Machine-learning estimates, not calculations

## polar orthorhombic HfO2, substitutional B on the Hf sublattice diffusing with a Hf vacancy carrying total charge -5
estimated HSE06 results
kinetic barrier to long-range diffusion: 2 eV

## 3C-SiC, Na_C-V_Si complex
ML-HSE06 results
binding energy of the pair in charge state -1: 4.75 eV

## wurtzite GaN in P63mc, complex of F on the N sublattice and an interstitial Be atom at nearest-neighbour separation
estimated HSE06 results
remark: shallow levels aren't counted
transition level for +2/0 relative to the VBM: 2.94 eV